Values estimated by a neural network for materials that may not exist:

ML-r2SCAN+rVV10 run on cubic antiperovskite Ca3PN (110)/cubic SrSe (100) (remark: this method failed a lab check) finished: ideal work of separation = 0.58 J m-2
ML-r2SCAN+rVV10 run on cubic Pd3Sn (111)/cubic C (111), coincidence cell 2 (remark: this method failed a lab check) finished: ideal work of separation = 4.10 J m-2